Formula & Space group & Functional & Bulk modulus [GPa] \\
\hline
GdYCu4 & Imm2 & ML-DFT (r2SCAN) & 87 \\